Compound	Space group	Functional	Predicted VBM–CBM gap [eV]
rhombohedral Fr2CaPd3F12	R-3m	ML-HSE06	0.1
Li2Ba3Se2F4	I4/mmm	ML-HSE06	3.7